Surrogate-model predictions

We ran ML-estimated r2SCAN+rVV10 on P4/mmm MnPt(101) on C2/m Lu2Si2O7(110) (remark: this method failed a lab check: work of separation) and found that its work of separation is 1.03 J/m². When an orthorhombic Cu2GeTe3(010)/γ-Sr2GeSe4(100) junction is calculated with ML-estimated r2SCAN+rVV10 (remark: this method failed a lab check: work of separation), the work of separation is 0.47 J/m². We ran ML-estimated r2SCAN+rVV10 on I-42d MgGeP2(110) on C2/m HgCdO2(100) and found that its work of separation is 1.5 J/m². We ran ML-estimated r2SCAN+rVV10 on a cubic perovskite RbCaF3(100)/orthorhombic ThS2(100) junction and found that its work of separation is 0.81 J/m². When P63mc CdS(0001)A on Cmce KO(111) is calculated with ML-estimated r2SCAN+rVV10, the work of separation is 0.44 J/m². When a monoclinic NbAs2(20-1)/cubic Ba3SnO(111) junction is calculated with ML-estimated r2SCAN+rVV10, the work of separation is 1.96 J/m². We ran ML-estimated r2SCAN+rVV10 on a B1 LaBi(100)/orthorhombic ScAlN2(010) [wurtzite (10-10)] junction (remark: this method failed a lab check: work of separation) and found that its work of separation is 1.06 J/m². When an orthorhombic HfSi(001)/hexagonal Co(0001) junction is calculated with ML-estimated r2SCAN+rVV10, the work of separation is 3.19 J/m². We ran ML-estimated r2SCAN+rVV10 on a hexagonal Mo2GaC(0001)/cubic GaAs(111)A junction (remark: this method failed a lab check: work of separation) and found that its work of separation is 2.95 J/m². When a tetragonal WSi2(101)/B1 ThSe(100) junction is calculated with ML-estimated r2SCAN+rVV10, the work of separation is 2.44 J/m². We ran ML-estimated r2SCAN+rVV10 on a hexagonal V2AlC(0001)/hexagonal BaAgSb(0001) junction (remark: this method failed a lab check: work of separation) and found that its work of separation is 0.82 J/m². When a tetragonal HfSiS(001)/cubic MgTe2(100) junction is calculated with ML-estimated r2SCAN+rVV10 (remark: this method failed a lab check: work of separation), the work of separation is 0.33 J/m². We ran ML-estimated r2SCAN+rVV10 on a hexagonal Mg(10-11)/orthorhombic Pd2B(101) junction and found that its work of separation is 2.64 J/m². We ran ML-estimated r2SCAN+rVV10 on Pnma MoO3(100) on R-3m Bi2Te2Se(0001) and found that its work of separation is 0.25 J/m². We ran ML-estimated r2SCAN+rVV10 on a cubic LaRh2(110)/cubic FeCo(110) junction and found that its work of separation is 3.53 J/m². We ran ML-estimated r2SCAN+rVV10 on a tetragonal CaMoO4(001)/zinc-blende BN(100) junction and found that its work of separation is 2.76 J/m².